Neural-network predictions

[ML-r2SCAN+rVV10 shifted to the HSE06 gap] Rb₂SbBr₅ in I4mm, #107: energy at which direct absorption first reaches 1 per micrometre = 3.63 eV
[ML-r2SCAN+rVV10 shifted to the HSE06 gap] C9H18Br4As3O2P3 in P-1: energy at which direct absorption first reaches 1 per micrometre = 3.84 eV
[ML-r2SCAN+U shifted to the HSE06 gap] Pb₂MnV₂O₉H in P2₁/m, #11: energy at which direct absorption first reaches 1 per micrometre = 2.96 eV
[ML-r2SCAN shifted to the HSE06 gap] Al₆CaN₈ in Imm2, #44: energy at which direct absorption first reaches 1 per micrometre = 3.74 eV
[ML-r2SCAN+rVV10 shifted to the HSE06 gap] Al₂TiRb₂P₄ in P4₂/mcm, #132: energy at which direct absorption first reaches 1 per micrometre = 1.83 eV
[ML-r2SCAN shifted to the HSE06 gap + SOC] Pa₂K₂O₅F₂ in I4/mmm, #139: energy at which direct absorption first reaches 1 per micrometre = 4.93 eV
[ML-r2SCAN+U shifted to the HSE06 gap] ordered K₂.₅Li₀.₅CeTe₃O₁₂ in C2/m, #12: energy at which direct absorption first reaches 1 per micrometre = 2.99 eV
[ML-r2SCAN+rVV10 shifted to the HSE06 gap] PuAg₂Rb₂Se₄ in P1̄, #2: energy at which direct absorption first reaches 1 per micrometre = 0.96 eV
[ML-r2SCAN+U shifted to the HSE06 gap] YO₂ in Pnma, #62: energy at which direct absorption first reaches 1 per micrometre = 5.14 eV
[ML-r2SCAN+U+rVV10 shifted to the HSE06 gap] VInTl₂Cl₆ in P1̄, #2: energy at which direct absorption first reaches 1 per micrometre = 2.04 eV
[ML-r2SCAN+U shifted to the HSE06 gap] RbCrSe₂O₈ in P1̄, #2: energy at which direct absorption first reaches 1 per micrometre = 4.81 eV
[ML-r2SCAN+U shifted to the HSE06 gap] MoHfCa₂O₆ in P2₁/c, #14: energy at which direct absorption first reaches 1 per micrometre = 1.95 eV
[ML-r2SCAN shifted to the HSE06 gap] PbLiF₅ in C2/c, #15: energy at which direct absorption first reaches 1 per micrometre = 5.29 eV
[ML-r2SCAN shifted to the HSE06 gap] FeHoCaBaN₃ in P2₁2₁2₁, #19: energy at which direct absorption first reaches 1 per micrometre = 1.82 eV
[ML-r2SCAN shifted to the HSE06 gap + SOC] Pb₄MgS₅ in Immm, #71: energy at which direct absorption first reaches 1 per micrometre = 0.85 eV
[ML-r2SCAN+rVV10 shifted to the HSE06 gap] Bi₂Cs₈Te in Immm, #71: energy at which direct absorption first reaches 1 per micrometre = 1.23 eV
[ML-r2SCAN shifted to the HSE06 gap] CdReO4Br in C2/m: energy at which direct absorption first reaches 1 per micrometre = 3.81 eV
[ML-r2SCAN shifted to the HSE06 gap + SOC] Sn₃Bi₂Te₆ in C2/m, #12: energy at which direct absorption first reaches 1 per micrometre = 0.40 eV
[ML-r2SCAN shifted to the HSE06 gap + SOC] K₃LaGe₉Bi₂Se₈ in C2/m, #12: energy at which direct absorption first reaches 1 per micrometre = 0.93 eV
[ML-r2SCAN shifted to the HSE06 gap] AgBi(PO4)2 in C2/m: energy at which direct absorption first reaches 1 per micrometre = 1.78 eV
[ML-r2SCAN shifted to the HSE06 gap] MgZnSiO4 in Imma: energy at which direct absorption first reaches 1 per micrometre = 5.90 eV
[ML-r2SCAN+rVV10 shifted to the HSE06 gap] HfBaSe₃ in P1̄, #2: energy at which direct absorption first reaches 1 per micrometre = 1.17 eV
[ML-r2SCAN shifted to the HSE06 gap] TlP₄N₇ in Pmn2₁, #31: energy at which direct absorption first reaches 1 per micrometre = 4.92 eV
[ML-r2SCAN+rVV10 shifted to the HSE06 gap] H₃Se₃S₃Cl₂ in C2/c, #15: energy at which direct absorption first reaches 1 per micrometre = 2.05 eV
[ML-r2SCAN+rVV10 shifted to the HSE06 gap] Rb2Ag2HfTe4 in C222: energy at which direct absorption first reaches 1 per micrometre = 2.63 eV
[ML-r2SCAN+rVV10 shifted to the HSE06 gap] ZnSr₂Se₃ in Pnma, #62: energy at which direct absorption first reaches 1 per micrometre = 2.97 eV
[ML-r2SCAN shifted to the HSE06 gap] WSrS₄ in Pbcn, #60: energy at which direct absorption first reaches 1 per micrometre = 2.58 eV
[ML-r2SCAN shifted to the HSE06 gap + SOC] Pa₂K₂O₅At₂ in I4/mmm, #139: energy at which direct absorption first reaches 1 per micrometre = 2.74 eV
[ML-r2SCAN+U shifted to the HSE06 gap] BiFeMnYbO₆ in P1̄, #2: energy at which direct absorption first reaches 1 per micrometre = 2.36 eV
[ML-r2SCAN+rVV10 shifted to the HSE06 gap] CdAg3GePbBr9 in I4mm: energy at which direct absorption first reaches 1 per micrometre = 3.17 eV
[ML-r2SCAN shifted to the HSE06 gap] HgRa₂F₆ in R3̄m, #166: energy at which direct absorption first reaches 1 per micrometre = 5.49 eV
[ML-r2SCAN+rVV10 shifted to the HSE06 gap] Cs2Np2SnSe6 in C2/m: energy at which direct absorption first reaches 1 per micrometre = 1.64 eV